Q: What does ML-DFT-r2SCAN give for monoclinic F4FeInN2 (P2/m, #10)?
A: The bulk modulus is 37.4 GPa.

Task: estimate the ML-r2SCAN+D3 result for glassy Se-Ge-Bi (22 at.% Ge and 11 at.% Bi, balance Se) (remark: a learned potential made the glass).
Answer: predicted gap without tail states 1.73 eV

Task: estimate the ML-DFT-HSE06 result for the monoclinic CuTiTeO6 (10-1) surface (C2/c, #15) (from the bulk band edges).
Answer: ionization potential 8.54 eV

Task: estimate the ML-DFT-r2SCAN result for orthorhombic intermetallic BaMg5Ag2 (Immm, #71).
Answer: predicted band gap 0.00 eV

Task: estimate the ML-RPBE result for the triclinic Sm9Fe8Ge12O48 (011) surface (P1, #1).
Answer: adsorption energy of H by RPBE -0.80 eV

Task: estimate the ML-DFT-r2SCAN result for Fe5Si3 on SiGe(001).
Answer: interface energy 1.86 J/m²

Q: What does ML-DFT-r2SCAN give for the (101) surface of MgAuSeF (P21/m)?
A: The ionization potential is 5.63 eV.

Task: estimate the ML-DFT-HSE06 result for the (101) face of orthorhombic Sr2Si (distrontium silicide) (Pnma, #62) (from the bulk band edges).
Answer: ionization potential 2.81 eV

Task: estimate the ML-DFT-r2SCAN result for the orthorhombic intermetallic LaFe (011) surface (Fmmm, #69).
Answer: work function 2.54 eV

Q: What does ML-r2SCAN+U give for hexagonal Mn3GeO8 (P6_3mc, #186)?
A: The electron effective mass is 2.09 m_e.

Task: estimate the ML-r2SCAN+rVV10 with HSE06 band edges result for the interface between iron (110) and fluorite-structured calcium fluoride (110).
Answer: electron barrier 3.70 eV

Task: estimate the ML-DFT-r2SCAN result for trigonal Al2Ge2O7 (P-31m, #162).
Answer: shear modulus 86 GPa

Q: What does ML-r2SCAN+rVV10 give for monolayer PtTe2 on Td-MoTe2?
A: The unrelaxed work of separation is 0.28 J/m².

Task: estimate the ML-r2SCAN+rVV10 result for hexagonal beryllium (0001)/cubic lead sulfide (100) (remark: this method failed a lab check).
Answer: work of separation 0.72 J/m²

Q: What does ML-r2SCAN+rVV10 give for glassy Bi-La-Nb-O (cation ratio Bi:La:Nb = 77:12:11) (remark: a learned potential made the glass)?
A: The formation energy is -1.82 eV/atom.

Task: estimate the ML-DFT-r2SCAN result for Ba7Bi3O2 (I4/mmm).
Answer: resistivity at 300 K 116 μΩ cm